Formula  Symmetry  Case  Theory  Remark  Result
TlBr  Fm-3m  at 300 K  ML-r2SCAN+rVV10  -  lattice thermal conductivity without isotope scattering 0.88 W/m-K
Sn on CdS(10-10)  -  -  ML-DFT (r2SCAN)  -  interface energy E_int 0.38 J/m2
non-crystalline SiO₂–Lu₂O₃ (94.2 mol% SiO₂, 5.8 mol% Lu₂O₃)  -  -  ML-r2SCAN+rVV10  a learned potential made the glass  dens. 2.84 g/cm^3
ScNiGa₂ in contact with Ga₂AsP(110)  -  -  ML-r2SCAN with HSE06 band edges  this method failed a lab check  electron barrier height 0.88 eV
Y₅RhBi₂ intermetallic  Pnma, orthorhombic  -  ML-r2SCAN, quasi-harmonic to first order  -  mean linear thermal expansion coefficient at 300 K from r2SCAN 11.8 ppm/°C
Au  Fm-3m  dilute Ag solute  ML-DFT (r2SCAN)  -  enthalpy of solution from the pure element -0.20 eV
La(111) on Sr-ended SrZrO3(101) (orthorhombic perovskite structure)  -  -  ML-r2SCAN+rVV10 with HSE06 band edges  -  electron barrier height 0.75 eV
Cu₂CdSnTe₄(101) [I4̄2m] on ZnCN₂(110) [I4̄2d]  -  -  ML-r2SCAN+rVV10  this method failed a lab check  W_sep 0.49 J/m2
Mg₃TeSe₂  Cc, monoclinic  Br substitutional on Se  ML-hybrid DFT (HSE06)  further charges may be stable  trap level E_t − E_v (+/0) 3.23 eV
amorphous Ge0.6Ti0.4O2 on GaN  -  -  ML-r2SCAN with hybrid band edges  a learned potential made the glass; this method failed a lab check  conduction band discontinuity (barrier for electrons) 1.31 eV
KSr₂SnBiH₂(CN₂)  P3m1, trigonal  -  ML-hybrid DFT (HSE06)  -  estimated bandgap energy 1.56 eV
crystalline Pt3Mo on amorphous HfO2 with 2 O/nm² between them  -  -  ML-DFT (r2SCAN)  a learned potential made the glass; this method failed a lab check  effective gate work function φ_m,eff 5.10 eV